Machine-learning estimates for known or invented materials.

Task: estimate the ML-r2SCAN+rVV10 result for amorphous Zn63In23Sn14 oxide (remark: a learned potential made the glass).
Answer: Young's modulus E 104 GPa

Task: estimate the ML-r2SCAN+rVV10 result for S44Se34Ge22 glass (remark: a learned potential made the glass).
Answer: Young's modulus E 12 GPa

Q: What does ML-r²SCAN give for glassy Fe73P11Si8Zr8 (remark: a learned potential made the glass; the modulus is about 15% above a fully relaxed glass's)?
A: The Young's modulus E is 143 GPa.

Task: estimate the ML-r2SCAN+rVV10 result for B2O3-SiO2-SrO glass (molar ratio 46:45.3:8.8) (remark: a learned potential made the glass).
Answer: Young's modulus E 37 GPa

Task: estimate the ML-r2SCAN+rVV10 result for Ge37Se30S26Te7 glass (remark: a learned potential made the glass).
Answer: Young's modulus E 21 GPa

Task: estimate the ML-r²SCAN result for glassy Nb63Zr29B8 (remark: a learned potential made the glass; the modulus is about 15% above a fully relaxed glass's).
Answer: Young's modulus E 90 GPa

Q: What does ML-r2SCAN+rVV10 give for amorphous Si74Ba26 oxynitride with 53% N (remark: a learned potential made the glass)?
A: The Young's modulus E is 95 GPa.

Task: estimate the ML-r2SCAN+rVV10 result for Ga2O3-ZnO-PbO glass (molar ratio 33.3:52:14.7) (remark: a learned potential made the glass).
Answer: Young's modulus E 81 GPa

Q: What does ML-r2SCAN+rVV10 give for Al2O3-ZrO2-CaO glass (molar ratio 44.9:47.8:7.2) (remark: a learned potential made the glass)?
A: The Young's modulus E is 141 GPa.

Task: estimate the ML-r2SCAN+rVV10 result for Ge37Sb34Te17As12 glass (remark: a learned potential made the glass).
Answer: Young's modulus E 38 GPa

Q: What does ML-r2SCAN+rVV10 give for amorphous Ge3Te78Se19 (remark: a learned potential made the glass)?
A: The Young's modulus E is 18 GPa.

Task: estimate the ML-r2SCAN+rVV10 result for amorphous Si45Sr35Mo20 oxide (remark: a learned potential made the glass).
Answer: Young's modulus E 55 GPa